Surrogate-model predictions

| Crystal | Method | Remark | Result |
|---|---|---|---|
| cubic gallium phosphide (110) covered by cubic TaIr$_3$(100) | ML-predicted r2SCAN+rVV10 | this method failed a lab check: work of separation | work of separation per unit area 3.94 J/m^2 |
| hexagonal rhenium(10$\bar{1}$1) covered by trigonal dititanium oxide (01$\bar{1}$1) | ML-predicted r2SCAN+rVV10 | - | work of separation per unit area 4.46 J/m^2 |
| monoclinic zinc tungstate (110) covered by orthorhombic Cu$_3$Sn(001) | ML-predicted r2SCAN+rVV10 | this method failed a lab check: work of separation | work of separation per unit area 0.94 J/m^2 |
| cubic V$_3$Ge(110) covered by cubic Co$_2$FeAl(110) | ML-predicted r2SCAN+rVV10 | - | work of separation per unit area 4.82 J/m^2 |
| cubic barium zirconate (110) covered by monoclinic Ni$_3$Sn$_4$(001) | ML-predicted r2SCAN+rVV10 | this method failed a lab check: work of separation | work of separation per unit area 0.97 J/m^2 |
| Pmn21 AgCu2PS4(010) on Pnma SrV2O6(100) | ML-predicted r2SCAN+rVV10 | - | work of separation per unit area 0.34 J/m^2 |
| P21/m Ir4Si5(001) on Fm-3m Pt(111) | ML-predicted r2SCAN+rVV10 | - | work of separation per unit area 4.32 J/m^2 |
| rhombohedral HgIn(01$\bar{1}$2) covered by tetragonal niobium phosphide (103) | ML-predicted r2SCAN+rVV10 | - | work of separation per unit area 1.31 J/m^2 |
| tetragonal zinc indium telluride (100) covered by cubic germanium telluride (100) | ML-predicted r2SCAN+rVV10 | - | work of separation per unit area 0.28 J/m^2 |
| orthorhombic La$_3$TaO$_7$(001) covered by orthorhombic palladium monogermanide (011) | ML-predicted r2SCAN+rVV10 | this method failed a lab check: work of separation | work of separation per unit area 1.1 J/m^2 |
| cubic platinum(111) covered by tetragonal diplatinum silicide (101) | ML-predicted r2SCAN+rVV10 | - | work of separation per unit area 3.15 J/m^2 |
| Pnma Pt3Ge2(101) on Pnma ZrGe(001) | ML-predicted r2SCAN+rVV10 | - | work of separation per unit area 2.33 J/m^2 |
| orthorhombic YCuS$_2$(100) covered by rhombohedral molybdenum diboride (10$\bar{1}$4) | ML-predicted r2SCAN+rVV10 | this method failed a lab check: work of separation | work of separation per unit area 1.42 J/m^2 |
| orthorhombic RbO(011) covered by rhombohedral arsenic(0001) | ML-predicted r2SCAN+rVV10 | this method failed a lab check: work of separation | work of separation per unit area 0.32 J/m^2 |
| yttrium(0001) on potassium bromide (110) | ML-predicted r2SCAN+rVV10 | this method failed a lab check: a work of adhesion's change between two substrates | interface separation energy 0.59 J/m^2 |
| tetragonal Ca$_4$As$_2$O(001) covered by orthorhombic cadmium diphosphide (010) | ML-predicted r2SCAN+rVV10 | - | work of separation per unit area 0.8 J/m^2 |
| rhombohedral neodymium aluminate (10$\bar{1}$4) covered by cubic Cu$_3$VS$_4$(110) | ML-predicted r2SCAN+rVV10 | - | work of separation per unit area 0.97 J/m^2 |
| I4/m Hf5Te4(110) on P4/nmm CuMnAs(100) | ML-predicted r2SCAN+rVV10 | - | work of separation per unit area 1.34 J/m^2 |
| tetragonal zirconia(001) covered by orthorhombic titanium digermanide (010) | ML-predicted r2SCAN+rVV10 | this method failed a lab check: work of separation | work of separation per unit area 1.28 J/m^2 |
| I4/mmm WSi2(001) on Fm-3m Al(110) | ML-predicted r2SCAN+rVV10 | - | work of separation per unit area 2.58 J/m^2 |
| P63/mmc AlTi4N3(0001) on F-43m GaP(111)B | ML-predicted r2SCAN+rVV10 | this method failed a lab check: work of separation | work of separation per unit area 3.95 J/m^2 |
| rhombohedral NaScO$_2$(10$\bar{1}$4) covered by cubic barium oxide (100) | ML-predicted r2SCAN+rVV10 | - | work of separation per unit area 0.64 J/m^2 |
| cubic ScRh$_3$(110) covered by monoclinic Cu$_6$Sn$_5$(110) | ML-predicted r2SCAN+rVV10 | - | work of separation per unit area 3.61 J/m^2 |
| cubic argon(100) covered by tetragonal potassium azide (112) | ML-predicted r2SCAN+rVV10 | - | work of separation per unit area 0.13 J/m^2 |
| trigonal CaMg$_2$Bi$_2$(10$\bar{1}$1) covered by rhombohedral lithium niobate (11$\bar{2}$0) | ML-predicted r2SCAN+rVV10 | - | work of separation per unit area 0.99 J/m^2 |
| tetragonal potassium uranate (001) covered by tetragonal Ba$_2$Nb$_5$O$_9$(001) | ML-predicted r2SCAN+rVV10 | this method failed a lab check: work of separation | work of separation per unit area 1.99 J/m^2 |
| tetragonal ditantalum boride (101) covered by hexagonal Pm(0001) | ML-predicted r2SCAN+rVV10 | - | work of separation per unit area 3.27 J/m^2 |
| tetragonal Ti$_3$Ge(110) covered by tetragonal pentaniobium trisilicide (110) | ML-predicted r2SCAN+rVV10 | - | work of separation per unit area 4.17 J/m^2 |
| cubic TbNiSb(100) covered by orthorhombic ruthenium diarsenide (101) | ML-predicted r2SCAN+rVV10 | - | work of separation per unit area 2.42 J/m^2 |
| hexagonal aluminum nitride (0001)B covered by trigonal MgO$_2$H$_2$(0001) | ML-predicted r2SCAN+rVV10 | - | work of separation per unit area 1.59 J/m^2 |
| orthorhombic hafnium disilicide (001) covered by cubic HfRu(100) | ML-predicted r2SCAN+rVV10 | - | work of separation per unit area 4.4 J/m^2 |
| P6/mmm ScB2(11-20) on P42/mnm CrO2(100) | ML-predicted r2SCAN+rVV10 | - | work of separation per unit area 3.41 J/m^2 |